crystal & method & areal energy density of the interface [J/m^2] \\
\hline
Cd on a c-BN(110) substrate & ML-r²SCAN & 3.4 \\
C$_{49}$-TiSi$_2$ on an AlGaSb$_2$(110) substrate & ML-r²SCAN & 1.1 \\
Ti$_5$Si$_3$ on an α-Ga$_2$O$_3$(11$\bar{2}$0) substrate & ML-r²SCAN & -3.1 \\
PdTe2 on BP(110) & ML-r²SCAN & 1.5 \\
Hf$_3$Si$_2$ on a SiGe(100) substrate & ML-r²SCAN & 1.0 \\
CuGa2 on H-terminated diamond(001) & ML-r²SCAN & 0.9 \\
HfSi$_2$ on an AlP(001) substrate & ML-r²SCAN & 0.5 \\
Pt$_3$Te$_4$ on a 6H-SiC(000$\bar{1}$) substrate & ML-r²SCAN & 0.7 \\